Approximate values from a learned model

Within an ML model of a dielectric-dependent hybrid with spin–orbit coupling, the Ba0.5Pb0.5TiO3/K0.5Ag0.5Ta0.25Nb0.75O3 interface grown on NdGaO3(001) (remark: this method failed a lab check) is found to have a conduction-band edge of K0.5Ag0.5Ta0.25Nb0.75O3 above that of Ba0.5Pb0.5TiO3 of -0.41 eV.

Within an ML model of a dielectric-dependent hybrid with spin–orbit coupling, the β-(In0.25Ga0.75)2O3/β-(Al0.75Ga0.25)2O3 interface grown on β-In0.25Ga1.75O3(001) (remark: this method failed a lab check) is found to have a conduction-band edge of β-Al1.5Ga0.5O3 above that of β-In0.5Ga1.5O3 of 1.43 eV.

Within an ML model of a dielectric-dependent hybrid with spin–orbit coupling, the K0.5Ag0.5NbO3/LaAl0.5Sc0.5O3 interface grown on KNbO3(001) (remark: this method failed a lab check) is found to have a conduction-band edge of LaAl0.5Sc0.5O3 above that of K0.5Ag0.5NbO3 of 3.21 eV.

Within an ML model of a dielectric-dependent hybrid with spin–orbit coupling, the β-(Al0.625Ga0.375)2O3/β-Al1.25In0.5Ga0.25O3 interface grown on β-In0.5Ga1.5O3(−201) (remark: this method failed a lab check) is found to have a conduction-band edge of β-Al1.25In0.5Ga0.25O3 above that of β-Al1.25Ga0.75O3 of -0.21 eV.

the Ba0.5Pb0.5ZrO3/Ba0.5Pb0.5Hf0.75Ge0.25O3 interface grown on PbHfO3(001) was studied in an ML model of a dielectric-dependent hybrid with spin–orbit coupling (remark: this method failed a lab check), where its conduction-band edge of Ba0.5Pb0.5Hf0.75Ge0.25O3 above that of Ba0.5Pb0.5ZrO3 equals 0.01 eV.

the β-(Al0.375Ga0.625)2O3/β-Al1.25In0.25Ga0.5O3 interface grown on β-AlIn0.25Ga0.75O3(−201) was studied in an ML model of a dielectric-dependent hybrid with spin–orbit coupling (remark: this method failed a lab check), where its conduction-band edge of β-Al1.25In0.25Ga0.5O3 above that of β-Al0.75Ga1.25O3 equals 0.20 eV.

Within an ML model of a dielectric-dependent hybrid with spin–orbit coupling, the K0.5Ag0.5Nb0.75Sb0.25O3/Ca0.5Pb0.5SnO3 interface grown on SrTiO3(001) (remark: this method failed a lab check) is found to have a conduction-band edge of Ca0.5Pb0.5SnO3 above that of K0.5Ag0.5Nb0.75Sb0.25O3 of 1.33 eV.

Within an ML model of a dielectric-dependent hybrid with spin–orbit coupling, the strontium titanate/Sr0.5Pb0.5Sn0.75Ti0.25O3 interface grown on PbHfO3(001) (remark: this method failed a lab check) is found to have a conduction-band edge of Sr0.5Pb0.5Sn0.75Ti0.25O3 above that of SrTiO3 of 0.88 eV.

KTaO3/AgTaO3 on K0.5Na0.5NbO3(001) was studied in an ML model of a dielectric-dependent hybrid with spin–orbit coupling (remark: this method failed a lab check), where its conduction-band edge of AgTaO3 above that of KTaO3 equals 0.18 eV.

Within an ML model of a dielectric-dependent hybrid with spin–orbit coupling, AgNbO3/SrHfO3 on PbTiO3(001) (remark: this method failed a lab check) is found to have a conduction-band edge of SrHfO3 above that of AgNbO3 of 2.94 eV.

Within an ML model of a dielectric-dependent hybrid with spin–orbit coupling, the Ba0.5Ca0.5ZrO3/bismuth scandate interface grown on Ba0.5Pb0.5ZrO3(001) (remark: this method failed a lab check) is found to have a conduction-band edge of BiScO3 above that of Ba0.5Ca0.5ZrO3 of -1.05 eV.

the β-(Al0.25Ga0.75)2O3/β-Al0.75In0.25GaO3 interface grown on β-Al1.5In0.5O3(010) was studied in an ML model of a dielectric-dependent hybrid with spin–orbit coupling (remark: this method failed a lab check), where its conduction-band edge of β-Al0.75In0.25GaO3 above that of β-Al0.5Ga1.5O3 equals 0.03 eV.

Within an ML model of a dielectric-dependent hybrid with spin–orbit coupling, the potassium niobate/SrHf0.5Sn0.5O3 interface grown on LaGa0.25Sc0.75O3(001) (remark: this method failed a lab check) is found to have a conduction-band edge of SrHf0.5Sn0.5O3 above that of KNbO3 of 3.35 eV.

Within an ML model of a dielectric-dependent hybrid with spin–orbit coupling, the potassium niobate/La0.5Bi0.5LuO3 interface grown on NdGaO3(001) (remark: this method failed a lab check) is found to have a conduction-band edge of La0.5Bi0.5LuO3 above that of KNbO3 of 2.03 eV.

Within an ML model of a dielectric-dependent hybrid with spin–orbit coupling, the lead titanate/La0.5Y0.5Ga0.25Sc0.75O3 interface grown on Ba0.5Pb0.5TiO3(001) (remark: this method failed a lab check) is found to have a conduction-band edge of La0.5Y0.5Ga0.25Sc0.75O3 above that of PbTiO3 of 3.01 eV.

the β-Ga2O3/β-(Al0.75Ga0.25)2O3 interface grown on β-Ga2O3(−201) was studied in an ML model of a dielectric-dependent hybrid with spin–orbit coupling (remark: this method failed a lab check), where its conduction-band edge of β-Al1.5Ga0.5O3 above that of β-Ga2O3 equals 1.21 eV.

Within an ML model of a dielectric-dependent hybrid with spin–orbit coupling, the silver niobate/strontium zirconate interface grown on KNbO3(001) (remark: this method failed a lab check) is found to have a conduction-band edge of SrZrO3 above that of AgNbO3 of 2.43 eV.

Within an ML model of a dielectric-dependent hybrid with spin–orbit coupling, the β-(In0.125Ga0.875)2O3/β-AlGaO3 interface grown on β-AlIn0.5Ga0.5O3(−201) (remark: this method failed a lab check) is found to have a conduction-band edge of β-AlGaO3 above that of β-In0.25Ga1.75O3 of 0.80 eV.

the β-(Al0.75In0.25)2O3/β-AlIn0.25Ga0.75O3 interface grown on β-Al0.75In0.5Ga0.75O3(−201) was studied in an ML model of a dielectric-dependent hybrid with spin–orbit coupling (remark: this method failed a lab check), where its conduction-band edge of β-AlIn0.25Ga0.75O3 above that of β-Al1.5In0.5O3 equals -0.43 eV.

Within an ML model of a dielectric-dependent hybrid with spin–orbit coupling, the lanthanum scandate/K0.5Na0.5NbO3 interface grown on CaZr0.5Ge0.5O3(001) (remark: this method failed a lab check) is found to have a conduction-band edge of K0.5Na0.5NbO3 above that of LaScO3 of -3.18 eV.

the β-Ga2O3/β-(In0.25Ga0.75)2O3 interface grown on β-Al0.25Ga1.75O3(−201) was studied in an ML model of a dielectric-dependent hybrid with spin–orbit coupling (remark: this method failed a lab check), where its conduction-band edge of β-In0.5Ga1.5O3 above that of β-Ga2O3 equals -0.21 eV.

Within an ML model of a dielectric-dependent hybrid with spin–orbit coupling, the BaHf0.25Sn0.75O3/barium stannate interface grown on Ba0.5Pb0.5Hf0.5Ti0.5O3(001) (remark: this method failed a lab check) is found to have a conduction-band edge of BaSnO3 above that of BaHf0.25Sn0.75O3 of -1.57 eV.

Within an ML model of a dielectric-dependent hybrid with spin–orbit coupling, BiGaO3/CaSn0.5Ge0.5O3 on NaTa0.5Sb0.5O3(001) (remark: this method failed a lab check) is found to have a conduction-band edge of CaSn0.5Ge0.5O3 above that of BiGaO3 of -0.09 eV.

the β-Al1.25In0.25Ga0.5O3/β-(Al0.75In0.25)2O3 interface grown on β-Al1.5Ga0.5O3(001) was studied in an ML model of a dielectric-dependent hybrid with spin–orbit coupling (remark: this method failed a lab check), where its conduction-band edge of β-Al1.5In0.5O3 above that of β-Al1.25In0.25Ga0.5O3 equals 0.10 eV.

Within an ML model of a dielectric-dependent hybrid with spin–orbit coupling, the strontium hafnate/SrHf0.25Ti0.75O3 interface grown on PbSnO3(001) (remark: this method failed a lab check) is found to have a conduction-band edge of SrHf0.25Ti0.75O3 above that of SrHfO3 of -2.18 eV.

Within an ML model of a dielectric-dependent hybrid with spin–orbit coupling, the LaAl0.25In0.75O3/Ba0.5Pb0.5TiO3 interface grown on PrScO3(001) (remark: this method failed a lab check) is found to have a conduction-band edge of Ba0.5Pb0.5TiO3 above that of LaAl0.25In0.75O3 of -2.15 eV.

the Ba0.5Pb0.5TiO3/Sr0.5Pb0.5SnO3 interface grown on Sr0.5Pb0.5Zr0.25Sn0.75O3(001) was studied in an ML model of a dielectric-dependent hybrid with spin–orbit coupling (remark: this method failed a lab check), where its conduction-band edge of Sr0.5Pb0.5SnO3 above that of Ba0.5Pb0.5TiO3 equals 0.35 eV.

Within an ML model of a dielectric-dependent hybrid with spin–orbit coupling, the lanthanum scandate/lead metastannate interface grown on PbTiO3(001) (remark: this method failed a lab check) is found to have a conduction-band edge of PbSnO3 above that of LaScO3 of -2.57 eV.

Within an ML model of a dielectric-dependent hybrid with spin–orbit coupling, the YSc0.75In0.25O3/lanthanum scandate interface grown on BiLuO3(001) (remark: this method failed a lab check) is found to have a conduction-band edge of LaScO3 above that of YSc0.75In0.25O3 of -0.17 eV.

the La0.5Y0.5ScO3/sodium niobate interface grown on AgNbO3(001) was studied in an ML model of a dielectric-dependent hybrid with spin–orbit coupling (remark: this method failed a lab check), where its conduction-band edge of NaNbO3 above that of La0.5Y0.5ScO3 equals -3.08 eV.

Within an ML model of a dielectric-dependent hybrid with spin–orbit coupling, the Sr0.5Ca0.5Hf0.25Sn0.75O3/SrHf0.5Ti0.5O3 interface grown on Sr0.5Ca0.5ZrO3(001) (remark: this method failed a lab check) is found to have a conduction-band edge of SrHf0.5Ti0.5O3 above that of Sr0.5Ca0.5Hf0.25Sn0.75O3 of -0.14 eV.

Within an ML model of a dielectric-dependent hybrid with spin–orbit coupling, β-Ga2O3/β-Al1.5In0.5O3 on β-Al2S3(010) (remark: this method failed a lab check) is found to have a conduction-band edge of β-Al1.5In0.5O3 above that of β-Ga2O3 of 0.85 eV.